Properties predicted by machine learning (not first-principles results).

- Zr3Ir2OsN3 (P2/m, monoclinic), (201) slab: ML-r²SCAN γ_surf 1.9 J/m^2